Formula  Functional  Result
cubic LiCl(100) on an orthorhombic InS(010) substrate  ML-r²SCAN+rVV10 with HSE06 band edges  valence band step from InS to LiCl -2.05 eV
orthorhombic LaYO₃(100) on a trigonal SnSe₂(0001) substrate  ML-r²SCAN+rVV10 with HSE06 band edges  valence band step from SnSe₂ to LaYO₃ -0.44 eV
P21/m HfSe3(001) on Cmce Bi2TeO6(010)  ML-r²SCAN+rVV10 with HSE06 band edges  valence band step from Bi₂TeO₆ to HfSe₃ 1.63 eV
orthorhombic Rb₂S₃(100) on a cubic ScNiSb(110) substrate  ML-r²SCAN+rVV10 with HSE06 band edges  valence band step from ScNiSb to Rb₂S₃ -1.43 eV
cubic AlP(111)A on an orthorhombic La₃TaO₇(110) substrate  ML-r²SCAN+rVV10 with HSE06 band edges  valence band step from La₃TaO₇ to AlP 2.10 eV
orthorhombic InBr(110) on a chalcopyrite AgAlTe₂(101) substrate  ML-r²SCAN+rVV10 with HSE06 band edges  valence band step from AgAlTe₂ to InBr 0.18 eV
orthorhombic ScAlN₂(110) [wurtzite (10-10)] on a cubic AgBr(100) substrate  ML-r²SCAN+rVV10 with HSE06 band edges  valence band step from AgBr to ScAlN₂ -0.24 eV
P4/nmm LaOCl(001) on F-43m SiC(110)  ML-r²SCAN+rVV10 with HSE06 band edges  valence band step from SiC to LaOCl -2.07 eV
monoclinic LuTaO₄(010) on a tetragonal CuGaS₂(101) substrate  ML-r²SCAN+rVV10 with HSE06 band edges  valence band step from CuGaS₂ to LuTaO₄ -3.22 eV
cubic PbS(110) on a cubic KBr(110) substrate  ML-r²SCAN+rVV10 with HSE06 band edges  valence band step from KBr to PbS 2.68 eV
I4/mmm Ba2ZnN2(001) on P42/nmc HfO2(001)  ML-r²SCAN+rVV10 with HSE06 band edges  valence band step from HfO₂ to Ba₂ZnN₂ 5.38 eV
P4/nmm LaSF(001) on P63/mmc WS2(0001)  ML-r²SCAN+rVV10 with HSE06 band edges  valence band step from WS₂ to LaSF -1.60 eV